Machine-learning estimates for materials that may not exist (not simulated directly).

With ML-r2SCAN+rVV10 with HSE06 band edges, we obtain for AgMg(110) deposited on LaOBr(001) a Schottky barrier height for electrons of 1.2 eV.